Output of a DFT surrogate for known or invented materials:

Task: estimate the ML-DFT (r2SCAN) result for orthorhombic Zr2MnZn (space group Cmcm).
Answer: estimated Eg 0.00 eV

Task: estimate the ML-DFT (r2SCAN) result for LaSr on amorphous ZrO2 with 4.5 O/nm² between them (remark: a learned potential made the glass).
Answer: work of separation W_sep without relaxation 3.83 J m-2

Q: What does ML-r²SCAN+rVV10 give for orthorhombic TiMnPtO6 (space group Ccc2)?
A: The conduction-band effective mass is 1.05 m₀.

Task: estimate the ML-DFT (r2SCAN) result for SiO2/HfO2 (amorphous, oxide dipole layer with Th/B = 75/25) (remark: a learned potential made the glass; this method failed a lab check; the HfO2 is largely crystalline).
Answer: change in threshold voltage -0.379 V